# Values estimated by a neural network for known or invented materials (not calculations)

YCuP2S6 (P21) was studied in ML-r²SCAN+rVV10, where its ΔE to next VB (same spin) equals 0.022 eV.